Approximate values: calculated results with some random noise added.

Within approximate DFT-HSE06, the transition level below conduction band (+1/0) for Al on Sn's site next to Nb on Sn's site in rutile SnO2 (P42/mnm) comes to 2.85 eV.
The short answer is that the approximate DFT-HSE06 metastable transition level below conduction band (+7/+6) for the vacancy–C complex (V_O–C_O) in HfO2 (Pca21) (remark: the host may rearrange around C_O–v_O(+6); C_O–v_O(+6) may not be converged) is about 4.2 eV.
The approximate dielectric-dependent hybrid with spin–orbit coupling functional places the hole barrier from the first layer into the second for K0.5Na0.5TaO3/K0.5Ag0.5Ta0.25Nb0.75O3 on K0.5Na0.5TaO3(001) at -0.5 eV.
Estimated electron barrier for amorphous B2Hf2O7 on 4H-SiC (remark: a learned potential made the glass; this method failed a lab check: barrier for electrons) (approximate r²SCAN with hybrid band edges): about 1.74 eV.
Going by approximate DFT-HSE06, the transition level below conduction band (+1/0) for the Li–Ca complex (Li_i–Ca_Ga) in monoclinic Ga2O3 should be 4.25 eV.
The short answer is that the approximate DFT-r2SCAN activation energy of diffusion for diffusion of the Zr_Al-V_Al complex in Al (Fm-3m, fcc) is 1.90 eV.
The short answer is that the approximate DFT-r2SCAN activation energy of diffusion for diffusion of the Ni_Pt-V_Pt complex in Pt (Fm-3m, fcc) is about 2.02 eV.
If you need the segregation energy at the deepest site for Au in an hcp Co matrix (T = 650 K), approximate DFT-r2SCAN gives -0.1 eV.
The approximate r²SCAN+rVV10 result for the work of separation of SrSn2As2(0001) with a TaO2(110) overlayer is 0.29 J/m².
This section concerns F in an interfacial interstitial site of the Si0.75Ge0.25/Si(001) heterostructure (0.84×10¹⁴ cm⁻²) (remark: the alloy is an ordered stand-in), whose segregation energy (from the interior of Si0.75Ge0.25) in approximate DFT-r2SCAN is 0.0 eV.
Modelling N on O's site next to interstitial H in cubic Y2O3 (Ia-3) with approximate DFT-HSE06, one finds that the metastable transition level above valence band (+1/0) is about 1.0 eV.
Approximate DFT-r2SCAN migration barrier (along [0 0 1]) for diffusion of the Sn_Ti-V_Ti complex in TiO2 (P42/mnm, rutile, q = -4): 2.07 eV.
Entry for Au migration by the interstitial mechanism in Y2O3 (Ia-3, bixbyite, charge +1): approximate DFT-HSE06 migration barrier (in all three dimensions) = about 0.0 eV.
The short answer is that the approximate DFT-r2SCAN migration barrier (along [0 1 0]) for interstitial P diffusion in Al2O3 (C2/m, θ-phase, q = +5) (remark: r2SCAN's barrier changed by +0.41 eV from the smaller supercell to the larger, so it may not be converged in the cell's size; In r2SCAN a form with the displaced host atom further from the guest, or the host further rearranged, lies up to 0.6 eV below the lowest compact form) is about 2.69 eV.
In the case of the vacancy–Si complex (V_O–Si_Hf) in monoclinic HfO2 (remark: some electrons of Si_Hf(-2) may be the host's own), the binding energy (positive if they attract) (Si_Hf(-2) + v_O(0) → Si_Hf–v_O(-2)) from approximate DFT-HSE06 is 0.4 eV.
The approximate r²SCAN+rVV10 with HSE06 band edges data give the electron barrier from the lower sheet into the upper for 1L-PtTeSe/1L-ZrSe2 as 0.24 eV.
The approximate DFT-HSE06 number for the binding energy (positive if they attract) (Si_Al(+1) + v_Al(0) → Si_Al–v_Al(+1)) of the vacancy–Si complex (V_Al–Si_Al) in wurtzite AlN (remark: v_Al can rearrange into a lower defect) is about 0.51 eV.
If you need the binding energy (positive if they attract) (between neutral defects) for the S–C complex (S_O–C_O) in alpha-quartz SiO2, approximate DFT-HSE06 gives 0.5 eV.
